Surrogate-model predictions

corundum (Al2O3), Fe–Te defect pair (FeAl–TeO) by ML-predicted HSE06 (remark: shallow levels aren't counted) -> E(4+/3+) - E_VBM 0.39 eV
wurtzite ZnO in P63mc, No. 186, Mo–Y defect pair (MoZn–YZn) by ML-estimated HSE06 (remark: shallow levels aren't counted) -> E(3+/2+) - E_VBM 1.4 eV